Estimates, from a fitted model

# ML-estimated hardness H [GPa]; ML-estimated volume modulus [GPa]; ML-estimated thermal expansion coefficient [10⁻⁶/K]; ML-estimated Debye temperature [K]; ML-estimated heat of formation [eV/at.]
Be3Ge6Al2O18 is 11.4 154 0.8 602 -2.5
Co3Si2 (cobalt silicide) is 11.3 202 11 538 -0.44
Ca-La-Mg-Al compound Ca0.7448La0.1862Mg2.061Al0.008 is 2.24 33.0 20 333 -0.12
Pb-Ag compound Pb2Ag is 0.90 52 25 122 0.05
NiAsS0.95Se0.05 is 6.7 102 12 363 -0.40
Ti0.14Nb0.86C is 30.2 293 7.5 807 -0.76
TbVRh4 is 4.86 185 10 306 -0.49
Mn0.8Cd0.2TiO3 (manganese cadmium titanium oxide) (space group R-3) is 7.4 180 8 543 -2.8
Ir0.5W0.5C (iridium tungsten carbide) (space group Fm-3m) is 17.8 353 5.1 380 0.02
K9TbS6 (potassium terbium sulfide) is 0.69 24.9 27 237 -1.5
Mn0.9Fe0.1TiO3 (manganese iron titanium oxide) is 6.4 168 8 555 -2.8
Tm-Ti-Sn compound TmTi6Sn6 is 4.85 105 11 359 -0.50
POs is 12.7 263 7.4 376 -0.40
Bi2H4S5 is 1.06 22.8 19 194 -0.22
Ti0.77Si2.23 is 9.1 137 11 700 -0.47
Nb3O4 (niobium oxide) is 14.8 221 6.6 545 -2.5
Mn-Nb compound Mn1.91Nb1.09 is 7.7 171 12 412 -0.15
YC2Si2 is 8.0 131 8 611 -0.48
Nb-Rh compound Nb0.92Rh0.08 (space group Im-3m) is 3.03 189 8.0 284 -0.09
WMnN2 (tungsten manganese nitride) (space group P-6m2) is 14.9 238 6.8 464 -0.55
Dy-Sc-Fe compound DyScFe11 is 5.9 126 11 389 -0.09
V5SiS2 is 8.9 178 10 529 -0.79
Ni4S3 (nickel sulfide) is 2.72 121 12 416 -0.45
CuTiO3 (copper titanium oxide) (space group Pm-3m) is 7.8 150 8 518 -2.3